Surrogate-model predictions for possibly hypothetical materials (not simulated directly):

With ML-r²SCAN, we obtain for ScSe on 6H-SiC(000-1) an interfacial energy γ of 1.32 J/m².

With ML-r²SCAN, we obtain for Mn(N2H4)(SO4) [Pccn] a K_0 of 43.8 GPa.

Calculations on Pd on GaN(0001) with ML-r²SCAN with HSE06 band edges (remark: this method failed a lab check) yield an electron Schottky barrier of 1.47 eV.

Calculations on a Ho dopant on a Mg site in monoclinic Mg3Al14O24 [Cm] with ML-HSE (remark: further charges may be stable; 4f levels left out) yield a (+/0) CTL above the VBM of 6.20 eV.

With ML-r²SCAN on a learned potential's paths, we obtain for V_O migration in tetragonal ordered Hf0.125Zr0.75Ti0.125O2 [I-42m] (ion charge: -2, path: the easiest) a diffusion barrier of 0.42 eV.

Calculations on the (110) facet of orthorhombic SrB4O7 [Cmcm] (from the bulk band edges) with ML-r²SCAN yield an ionization potential (IP) of 6.66 eV.

Calculations on tetragonal VO(NO3)2 [P4/ncc] with ML-r²SCAN+U yield a hole eff. mass of 16.6 m₀.

Calculations on the (001) facet of tetragonal AlReO4 [I-4m2] with ML-r²SCAN yield a specific surface energy of 0.97 J/m².

Calculations on amorphous Si40As33W27 oxide with ML-r²SCAN+rVV10 (remark: a learned potential made the glass) yield a mass density of 3.85 g/cm³.

Calculations on the In0.375Ga0.625As–Al0.125Ga0.875P heterointerface on GaAs(110) with ML-HSE06+SOC (remark: this method failed a lab check) yield a ΔE_v (In0.375Ga0.625As relative to Al0.125Ga0.875P) of 0.60 eV.

Calculations on the (101) surface of Li3InAs2 [P42/nmc] with ML-r²SCAN yield an ionization potential (IP) of 3.76 eV.

With ML-HSE, we obtain for tetragonal Ba2LaAgTi4Te12 [I4/mmm] (remark: without LO-TO splitting) a highest phonon wavenumber at q = 0 (without LO–TO splitting) of 267 cm^-1.

Calculations on TiTe2(0001)/YAlO3(110) with ML-r²SCAN+rVV10 with HSE06 band edges (remark: this method failed a lab check) yield an electron Schottky barrier of 4.75 eV.

With ML-r²SCAN+rVV10, we obtain for Pt3Sn(111) in contact with Ti-ended Ti2AlC(0001) (remark: this method failed a lab check) a reversible work per unit area to separate the interface into two free surfaces of 5.15 J/m².

Calculations on interstitial La in LaAsSe3S [P-1] with ML-r²SCAN+rVV10 with HSE06 band edges (remark: further charges may be stable) yield a (+/0) CTL above the VBM of 1.41 eV.

With ML-r²SCAN with HSE06 band edges, we obtain for Au on Rb's site in RbAuF4 [C2/c] (remark: further charges may be stable) a (+/0) CTL above the VBM of 1.46 eV.

Calculations on CsK2NiO2 [I4/mmm] with ML-r²SCAN (remark: without LO-TO splitting) yield a highest phonon wavenumber at q = 0 (without LO–TO splitting) of 655 cm^-1.

Calculations on the (110) surface of TiSeO4 [C2/c] (from the bulk band edges) with ML-r²SCAN yield an ionization potential (IP) of 7.06 eV.

Calculations on the crystalline HfMoC2/a-HfO2 interface, with 7 interfacial O atoms per nm² with ML-r²SCAN (remark: a learned potential made the glass; this method failed a lab check) yield an effective gate work function φ_m,eff of 4.10 eV.

Calculations on hexagonal YCr6Ge6 [P6/mmm] with ML-r²SCAN yield a room-temperature resistivity of 73 μΩ·cm.

With ML-r²SCAN+rVV10 with HSE06 band edges, we obtain for Bi2O2Te(112)/Bi2Al4O9(010) a ΔE_v (Bi2O2Te relative to Bi2Al4O9) of 2.43 eV.

With ML-r²SCAN with HSE06's shift, we obtain for amorphous Si-Zr-Ge-Nb-O (cation ratio Si:Zr:Ge:Nb = 37:33:25:5) (remark: a learned potential made the glass; this method failed a lab check) an estimated Tauc bandgap E_g of 5.23 eV.

With ML-r²SCAN, we obtain for trigonal MgFeAlTe4 [P3m1] (300 K) an isotope-pure lattice thermal conductivity (LTC) of 4.2 W m⁻¹ K⁻¹.

Calculations on rhombohedral Al2O3(01-12)/InN(0001)A with ML-r²SCAN+rVV10 with HSE06 band edges yield a ΔE_v (Al2O3 relative to InN) of -2.51 eV.